At the ML-r2SCAN+rVV10 with HSE06 band edges level, I41md NbAs(101) on Fm-3m HgF2(111) (remark: this method failed a lab check) shows a Schottky barrier height for electrons of -0.26 eV.
According to ML-r2SCAN on a learned potential's paths, Cu vacancy migration in tetragonal Al₂CuO₄ [P4/ncc] (ion charge: 2, path: the easiest) has a migration energy ΔEm of 1.28 eV.
At the ML-r2SCAN level, Sc₅₃Co₂₄B₂₃ metallic glass (remark: a learned potential made the glass) shows a mass density of 4.12 g cm⁻³.
At the ML-r2SCAN level, rhombohedral Cs₂Hf₃Al₆Ge₃As₃ [R3m] shows a compression modulus of 56 GPa.
According to ML-r2SCAN, monoclinic La₃AlC₃ [P2₁/c] has an E_f of -0.28 eV per atom.
At the ML-r2SCAN+rVV10 level, CuPd(110) in contact with La-ended La₂SiO₅(010) (remark: this method failed a lab check) shows a work of separation W_sep of 1.04 J/m².
According to ML-HSE06, the (104) surface of NiCoO2 [P4/mmm] (from the bulk band edges) has a valence band maximum below the vacuum level of 5.44 eV.
At the ML-r2SCAN level, orthorhombic Hg₂SiO₄ [Ama2] (remark: without LO-TO splitting) shows a highest Γ-point phonon frequency of 943 1/cm.
According to ML-r2SCAN+rVV10 with HSE06 band edges, Cmcm TaB(010) on P-4m2 InGaP2(100) [zincblende (110)] (remark: this method failed a lab check) has a Schottky barrier height for electrons of 0.94 eV.
According to ML-r2SCAN with hybrid band edges, In₂Sr₂O₅/GaN (remark: a learned potential made the glass; this method failed a lab check) has a conduction band offset (In₂Sr₂O₅ relative to GaN) of -0.40 eV.
At the ML-r2SCAN+rVV10 level, amorphous Zr12Sb9Se56Te23 (remark: a learned potential made the glass) shows a Young's modulus E of 21.7 GPa.
At the ML-r2SCAN with HSE06's shift level, amorphous 58.5Y₂O₃-30.2Ta₂O₅-11.3TiO₂ (mol%) (remark: a learned potential made the glass; this method failed a lab check) shows an estimated Tauc bandgap Eg of 4.80 eV.
According to an ML model of a dielectric-dependent hybrid+SOC, the SrₓPb₁₋ₓTiO₃ (x = 0.5)/BaₓSr₁₋ₓTiO₃ (x = 0.5) heterojunction grown on PbHf₀.₂₅Ti₀.₇₅O₃(001) (remark: this method failed a lab check) has a VBM of Sr₀.₅Pb₀.₅TiO₃ relative to Ba₀.₅Sr₀.₅TiO₃ of 0.72 eV.
According to ML-r2SCAN, the (11-20) surface of TmCo3B2 [P6/mmm] has a work function of 4.08 eV.
According to ML-r2SCAN with HSE06's shift, amorphous 51.5Al₂O₃-48.5WO₃ (mol%) (remark: a learned potential made the glass; this method failed a lab check) has an estimated Tauc bandgap Eg of 4.32 eV.
At the ML-r2SCAN+rVV10 level, R-3c AlF3(0001) on Cmcm InVO4(010) (remark: this method failed a lab check) shows a work of separation W_sep of 1.52 J/m².